Q: What does ML-r2SCAN+rVV10 give for amorphous Si85Zr10B5 oxide (remark: a learned potential made the glass)?
A: The formation energy E$_{f}$ is -3.01 eV per atom.

Q: What does ML-r2SCAN+rVV10 give for amorphous germanium-antimony-sulfur (18 at.% Ge, 21 at.% Sb and 61 at.% S) (remark: a learned potential made the glass)?
A: The formation energy E$_{f}$ is -0.23 eV per atom.

Task: estimate the ML-r2SCAN+rVV10 result for amorphous aluminum-tellurium-sulfur (14 at.% Al, 80 at.% Te and 6 at.% S) (remark: a learned potential made the glass).
Answer: formation energy E$_{f}$ -0.09 eV per atom

Q: What does ML-r2SCAN meta-GGA give for amorphous Ir89B11 (remark: a learned potential made the glass)?
A: The formation energy E$_{f}$ is 0.11 eV per atom.

Q: What does ML-r2SCAN+rVV10 give for a-Si$_{23.3}$La$_{5.8}$Zr$_{5.1}$O$_{65.7}$ (remark: a learned potential made the glass)?
A: The formation energy E$_{f}$ is -3.21 eV per atom.

Task: estimate the ML-r2SCAN+rVV10 result for amorphous Ge21Te61Se18 (remark: a learned potential made the glass).
Answer: formation energy E$_{f}$ 0.01 eV per atom

Task: estimate the ML-r2SCAN+rVV10 result for a-Ga$_{15.6}$Zn$_{9.9}$P$_{6.9}$Te$_{5.7}$O$_{61.9}$ (remark: a learned potential made the glass).
Answer: formation energy E$_{f}$ -1.94 eV per atom

Q: What does ML-r2SCAN+rVV10 give for a-Sn$_{25.6}$Ga$_{4.5}$Al$_{3.1}$Ge$_{1.4}$O$_{65.4}$ (remark: a learned potential made the glass)?
A: The formation energy E$_{f}$ is -1.87 eV per atom.

Q: What does ML-r2SCAN meta-GGA give for Fe$_{4}$P amorphous alloy (remark: a learned potential made the glass)?
A: The formation energy E$_{f}$ is -0.11 eV per atom.

Q: What does ML-r2SCAN+rVV10 give for amorphous Ga69Mg31 oxynitride with 41% N (remark: a learned potential made the glass)?
A: The formation energy E$_{f}$ is -1.58 eV per atom.

Q: What does ML-r2SCAN+rVV10 give for amorphous Ca52Al31Si17 oxide (remark: a learned potential made the glass)?
A: The formation energy E$_{f}$ is -3.26 eV per atom.

Task: estimate the ML-r2SCAN+rVV10 result for a-Ga$_{32.7}$Hf$_{9.8}$O$_{35.7}$N$_{21.9}$ (remark: a learned potential made the glass).
Answer: formation energy E$_{f}$ -1.81 eV per atom

Task: estimate the ML-r2SCAN+rVV10 result for amorphous Ge41Te28Se31 (remark: a learned potential made the glass).
Answer: formation energy E$_{f}$ -0.05 eV per atom

Q: What does ML-r2SCAN+rVV10 give for amorphous Si79Ge21 at 2.375 g/cm³ (remark: a learned potential made the glass)?
A: The formation energy E$_{f}$ is 0.26 eV per atom.

Q: What does ML-r2SCAN+rVV10 give for a-(Y$_{0.9}$Al$_{0.1}$)$_{2}$O$_{3}$ (remark: a learned potential made the glass)?
A: The formation energy E$_{f}$ is -3.76 eV per atom.

Q: What does ML-r2SCAN+rVV10 give for amorphous Si66Al34 oxide (remark: a learned potential made the glass)?
A: The formation energy E$_{f}$ is -3.01 eV per atom.

Q: What does ML-r2SCAN+rVV10 give for a-Si$_{33.5}$Al$_{7.4}$O$_{21.3}$N$_{37.8}$ (remark: a learned potential made the glass)?
A: The formation energy E$_{f}$ is -1.71 eV per atom.

Task: estimate the ML-r2SCAN+rVV10 result for a-In$_{25.6}$Ta$_{9}$Zr$_{1.4}$O$_{63.9}$ (remark: a learned potential made the glass).
Answer: formation energy E$_{f}$ -2.27 eV per atom

Task: estimate the ML-r2SCAN+rVV10 result for a-In$_{28.8}$Sn$_{6.7}$Mg$_{3.9}$O$_{60.6}$ (remark: a learned potential made the glass).
Answer: formation energy E$_{f}$ -1.86 eV per atom

Q: What does ML-r2SCAN+rVV10 give for a-In$_{27.3}$Mg$_{10.1}$Al$_{4.6}$O$_{58}$ (remark: a learned potential made the glass)?
A: The formation energy E$_{f}$ is -2.15 eV per atom.

Q: What does ML-r2SCAN+rVV10 give for a-Si$_{0.743}$B$_{0.186}$C$_{0.071}$:H (30 at.% H, 2.195 g/cc) (remark: a learned potential made the glass)?
A: The formation energy E$_{f}$ is 0.20 eV per atom.

Task: estimate the ML-r2SCAN+rVV10 result for a-Te$_{40.4}$O$_{17.3}$N$_{42.3}$ (remark: a learned potential made the glass).
Answer: formation energy E$_{f}$ -0.25 eV per atom

Q: What does ML-r2SCAN+rVV10 give for a-Zr$_{25.5}$Ti$_{4.8}$La$_{3.7}$O$_{66}$ (remark: a learned potential made the glass)?
A: The formation energy E$_{f}$ is -3.65 eV per atom.

Q: What does ML-r2SCAN+rVV10 give for a-Ga$_{20.6}$Zr$_{16.2}$O$_{63.2}$ (remark: a learned potential made the glass)?
A: The formation energy E$_{f}$ is -2.80 eV per atom.

Q: What does ML-r2SCAN+rVV10 give for amorphous Fe55Si45 oxynitride with 49% N (remark: a learned potential made the glass)?
A: The formation energy E$_{f}$ is -1.56 eV per atom.

Task: estimate the ML-r2SCAN+rVV10 result for amorphous Zr73Ta27 oxide (remark: a learned potential made the glass).
Answer: formation energy E$_{f}$ -3.48 eV per atom

Task: estimate the ML-r2SCAN meta-GGA result for cobalt-tin-silicon amorphous alloy (79 at.% Co, 5 at.% Sn and 16 at.% Si) (remark: a learned potential made the glass).
Answer: formation energy E$_{f}$ 0.00 eV per atom

Q: What does ML-r2SCAN+rVV10 give for amorphous Te86Mg14 oxide (remark: a learned potential made the glass)?
A: The formation energy E$_{f}$ is -1.27 eV per atom.

Task: estimate the ML-r2SCAN+rVV10 result for amorphous Si54Ti46 oxide (remark: a learned potential made the glass).
Answer: formation energy E$_{f}$ -3.08 eV per atom

Q: What does ML-r2SCAN+rVV10 give for a-Hf$_{22.9}$Zr$_{8}$Al$_{6}$Pb$_{3.2}$O$_{31.7}$N$_{28.2}$ (remark: a learned potential made the glass)?
A: The formation energy E$_{f}$ is -2.56 eV per atom.

Q: What does ML-r2SCAN+rVV10 give for a-Si$_{28.9}$Al$_{11.3}$O$_{29.9}$N$_{29.9}$ (remark: a learned potential made the glass)?
A: The formation energy E$_{f}$ is -1.99 eV per atom.

Task: estimate the ML-r2SCAN+rVV10 result for a-Zn$_{25.1}$Si$_{8.7}$Al$_{6.9}$Ga$_{2.6}$O$_{56.7}$ (remark: a learned potential made the glass).
Answer: formation energy E$_{f}$ -2.24 eV per atom